Estimates for ideal, clean interfaces

Mo2C (111)/Ta3B2 (111) interface / ML-r²SCAN+rVV10 / work of separation W_sep 5.09 J/m2
Ta (110) in contact with W2C (101) / ML-r²SCAN+rVV10 (remark: this method has passed no lab check, and failed one on pairs that react) / work of separation W_sep 5.06 J/m2
YH2 (111)/YSb (100) interface / ML-r²SCAN+rVV10 / work of separation W_sep 1.27 J/m2
Ti2InN (0001)/TiSb2 (101) interface / ML-r²SCAN+rVV10 / work of separation W_sep 3.45 J/m2